tetragonal CdMoSeO6 (P-421m), molybdenum on the selenium site (Mo_Se) | ML-DD-RSH-CAM (remark: further charges may be stable) | acceptor ionization energy (0/-) 4.30 eV
rhombohedral tricalcium tungstate (Ca3WO6) (R-3), oxygen-site nitrogen (N_O) | ML-r2SCAN with HSE06 band edges (remark: further charges may be stable) | acceptor ionization energy (0/-) 1.94 eV
Ga2O3 (C2/m), Bi on Ga's site | ML-HSE06 hybrid DFT (remark: further charges may be stable) | acceptor ionization energy (0/-) 4.34 eV
hexagonal Er3CuSnS7 (P63), tin-site vanadium | ML-HSE06 hybrid DFT (remark: further charges may be stable; 4f levels left out) | acceptor ionization energy (0/-) 0.90 eV
triclinic La7Ta3O18 (P1), tantalum-site ruthenium (Ru_Ta) | ML-HSE06 hybrid DFT (remark: further charges may be stable) | acceptor ionization energy (0/-) 1.75 eV
monoclinic Ba5Ga6O14 (P21/c), gallium-site magnesium (Mg_Ga) | ML-HSE06 hybrid DFT (remark: further charges may be stable) | acceptor ionization energy (0/-) 0.85 eV
tetragonal SrMgSbF (P4/nmm), antimony-site carbon (C_Sb) | ML-HSE06 hybrid DFT (remark: further charges may be stable) | acceptor ionization energy (0/-) 0.79 eV
tetragonal NaSiP (P4/nmm), silicon on the phosphorus site (Si_P) | ML-r2SCAN with HSE06 band edges (remark: further charges may be stable) | acceptor ionization energy (0/-) 0.53 eV
cubic germanium carbide (GeC) (F-43m), germanium-site boron (B_Ge) | ML-r2SCAN with HSE06 band edges (remark: further charges may be stable) | acceptor ionization energy (0/-) 0.15 eV
monoclinic LaGaSe3 (C2/m), selenium-site fluorine (F_Se) | ML-r2SCAN+rVV10 with HSE06 band edges (remark: further charges may be stable) | acceptor ionization energy (0/-) 1.48 eV
Al2S3 (Cc), S on Al's site | ML-DD-RSH-CAM (remark: further charges may be stable) | acceptor ionization energy (0/-) 1.40 eV
tetragonal SrMg3SiN4 (I41/a), silicon-site aluminum (Al_Si) | ML-r2SCAN with HSE06 band edges (remark: further charges may be stable) | acceptor ionization energy (0/-) 0.67 eV